ML-r²SCAN predicts that crystalline NbTaN2/amorphous hafnium silicate (remark: a learned potential made the glass) has a unrelaxed work of separation of 0.75 J/m².
ML-r²SCAN gives Nb3Zr on amorphous HfSiO4 (remark: a learned potential made the glass) a unrelaxed work of separation of 2.31 J/m².
ML-r²SCAN gives crystalline ScVC2 on amorphous HfO2 (remark: a learned potential made the glass) a unrelaxed work of separation of 2.70 J/m².
ML-r²SCAN predicts that largely disordered MgZn/amorphous hafnium oxide (remark: a learned potential made the glass) has a unrelaxed work of separation of 2.31 J/m².